Surrogate-model predictions

Task: estimate the surrogate r²SCAN+rVV10 result for an YNiBi(110)/SnO2(100) stack.
Answer: work of separation 1.8 J/m²